Task: estimate the ML model of the study of adsorption in HSE06 (starting from r2SCAN+rVV10's structures) result for the (021) surface of MnPt2 in Cmcm.
Answer: adsorption energy of H by HSE06 -0.60 eV